Neural-network predictions for real and hypothetical materials

We ran ML-r²SCAN on the Cs–Sb exchange defect in Sb$_{2}$Cs$_{2}$O$_{5}$ (space group No. 12) (charge: 0) and found that its defect formation energy E$_{form}$ of a closely spaced antisite pair is 2.91 eV.

We ran ML-r2SCAN+U on Fe$_{3}$KSbAs$_{2}$O$_{13}$ (space group No. 15) and found that its m$_{e}$* is 7.2 mₑ.